Machine-learning estimates, not calculations

* ordered zinc-blende GeSi, interstitial Re diffusion, +1 charge state: ML-predicted r²SCAN migration barrier 1.16 eV
* zinc oxide, interstitial Ti diffusion, neutral: estimated HSE06 migration barrier 1.07 eV
* aluminum nitride, interstitial Re diffusion, neutral: ML-estimated HSE06 migration barrier 1.56 eV
* germanium, interstitial Mg diffusion, neutral: surrogate HSE06 migration barrier 1.2 eV